Estimates, from a fitted model

compound | ML-estimated band gap energy [eV]
Ge0.02W0.98S2 (P63/mmc), 2.0
Na0.8Rb0.2F (Fm-3m), 10.5
VAg2N3O11, 2.7
BiOBr0.36F0.64, 3.0
AuKCs2Cl6, 1.9
GaInS9Sm4, 2.6
ZnPr2SrO5, 4.4
AlAs0.84Bi0.16, 1.5
CsSmSi0.08Ge0.92Se4 (P212121), 2.3
AgY(SeO3)2, 3.9
Na3Te3Y, 2.1
CsSn1.94Pb0.06Br5, 3.2
DyScFe2O6, 1.8
Bi0.95Sb0.05TaO4, 3.1
CuPrBaSe3, 1.9
Re3DyLa7O18, 1.2